Surrogate-model predictions

Crystal, Case, Theory, Binding energy for neutral pair from neutral constituents (energy released on pairing) [eV]
ZnO, complex formed by Na replacing Zn and an interstitial Cu atom, ML-estimated HSE06, 3.4